Estimated by a model fitted to DFT

ML-predicted r²SCAN+rVV10 gives a film of cubic Cr(110) on cubic LiGa(110) a work of separation of 3 J/m².
ML-predicted r²SCAN+rVV10 gives a film of monoclinic Pt₆Si₅(001) on orthorhombic CaPtO₃(001) (remark: this method failed a lab check: work of separation) a work of separation of 2.43 J/m².
ML-predicted r²SCAN+rVV10 gives a film of cubic Rb₂Se(111) on rhombohedral AlF₃(0001) a work of separation of 0.84 J/m².
ML-predicted r²SCAN+rVV10 predicts that Fm-3m VN(100) on Pnma LaYO3(100) (remark: this method failed a lab check: work of separation) has a work of separation of 1.35 J/m².
ML-predicted r²SCAN+rVV10 predicts that a film of cubic HoHg(111) on cubic SnTe(111) (remark: this method failed a lab check: work of separation) has a work of separation of 2.16 J/m².
ML-predicted r²SCAN+rVV10 gives a film of orthorhombic HfSi₂(010) on hexagonal Nb₃Se₄(101̄0) a work of separation of 1.57 J/m².
ML-predicted r²SCAN+rVV10 predicts that a film of cubic NiAl(110) on hexagonal AuSn(0001) has a work of separation of 2.28 J/m².
ML-predicted r²SCAN+rVV10 predicts that Fm-3m Ag(110) on I41md NbAs(001) has a work of separation of 2.72 J/m².
ML-predicted r²SCAN+rVV10 predicts that Pnma TiSi(001) on P42/mnm SnO2(100) (remark: this method failed a lab check: work of separation) has a work of separation of 2.17 J/m².
ML-predicted r²SCAN+rVV10 predicts that a film of cubic LaRu₂(100) on orthorhombic Bi₂GeO₅(110) (remark: this method failed a lab check: work of separation) has a work of separation of 2.92 J/m².
ML-predicted r²SCAN+rVV10 predicts that a film of cubic YPt₃(100) on tetragonal IrO₂(110) has a work of separation of 3.33 J/m².
ML-predicted r²SCAN+rVV10 gives a film of tetragonal AgLaOS(001) on cubic CuI(100) a work of separation of 1.23 J/m².